ML-HSE06+SOC predicts that the Cd0.8125Mg0.1875Se/In0.0625Al0.6875Ga0.25Sb heterojunction, (001) orientation, at the in-plane lattice constant of GaSb (remark: this method failed a lab check) has an electron barrier from the first layer into the second of 1.1 eV.
ML-HSE06+SOC gives the AlAs0.3125P0.6875/In0.9375Ga0.0625P heterojunction, (001) orientation, at the in-plane lattice constant of InP (remark: this method failed a lab check) an electron barrier from the first layer into the second of 0.0 eV.
ML-HSE06+SOC predicts that the Si/Si heterojunction, (110) orientation, at the in-plane lattice constant of Ge (remark: this method failed a lab check) has an electron barrier from the first layer into the second of 0.0 eV.
ML-HSE06+SOC gives CdS0.75Te0.25/Al0.125Ga0.875As on InP(001) (remark: this method failed a lab check) an electron barrier from the first layer into the second of 0.3 eV.
ML-HSE06+SOC gives the ZnO/Al0.25Ga0.75N heterojunction, (10−10) orientation, at the in-plane lattice constant of ZnO (remark: this method failed a lab check) an electron barrier from the first layer into the second of 0.5 eV.
ML-HSE06+SOC gives the In0.75Ga0.25As/InAs0.125P0.875 heterojunction, (001) orientation, at the in-plane lattice constant of InP (remark: this method failed a lab check) an electron barrier from the first layer into the second of 0.4 eV.
ML-HSE06+SOC predicts that the GaSb/Cd0.25Mg0.75Se0.625Te0.375 heterojunction, (001) orientation, at the in-plane lattice constant of GaSb (remark: this method failed a lab check) has an electron barrier from the first layer into the second of 0.2 eV.
ML-HSE06+SOC gives the Zn0.1875Cd0.8125Se/AlAs heterojunction, (001) orientation, at the in-plane lattice constant of GaAs (remark: this method failed a lab check) an electron barrier from the first layer into the second of 0.8 eV.
ML-HSE06+SOC predicts that the Si/In0.0625Ga0.9375P heterojunction, (001) orientation, at the in-plane lattice constant of InP (remark: this method failed a lab check) has an electron barrier from the first layer into the second of 0.6 eV.
ML-HSE06+SOC gives the Al0.625Ga0.375As0.9375P0.0625/In0.125Al0.3125Ga0.5625As0.8125P0.1875 heterojunction, (001) orientation, at the in-plane lattice constant of InP (remark: this method failed a lab check) an electron barrier from the first layer into the second of -0.2 eV.
ML-HSE06+SOC predicts that the InAs0.125P0.875/Al0.4375Ga0.5625As heterojunction, (001) orientation, at the in-plane lattice constant of GaAs (remark: this method failed a lab check) has an electron barrier from the first layer into the second of 0.6 eV.
ML-HSE06+SOC predicts that the Hg0.6875Mg0.3125S/In0.75Al0.25P heterojunction, (110) orientation, at the in-plane lattice constant of GaAs (remark: this method failed a lab check) has an electron barrier from the first layer into the second of 1.1 eV.
ML-HSE06+SOC gives the InAs/In0.8125Al0.1875As0.8125Sb0.1875 heterojunction, (001) orientation, at the in-plane lattice constant of InAs (remark: this method failed a lab check) an electron barrier from the first layer into the second of 0.3 eV.
ML-HSE06+SOC gives Si0.5Ge0.5/Al0.4375Ga0.5625As0.75P0.25 on Ge(110) (remark: this method failed a lab check) an electron barrier from the first layer into the second of 0.4 eV.
ML-HSE06+SOC predicts that the Al0.75Ga0.25As0.8125Sb0.1875/InP heterojunction, (001) orientation, at the in-plane lattice constant of GaAs0.5Sb0.5 (remark: this method failed a lab check) has an electron barrier from the first layer into the second of -0.5 eV.
ML-HSE06+SOC predicts that the Al0.4375Ga0.5625Sb/In0.625Al0.375As heterojunction, (001) orientation, at the in-plane lattice constant of GaSb (remark: this method failed a lab check) has an electron barrier from the first layer into the second of -0.8 eV.